Estimates for ideal, clean interfaces

ML-predicted r²SCAN+rVV10 gives cubic YPt<sub>2</sub>(111) covered by cubic Mo(110) a work of separation of 4.19 J/m².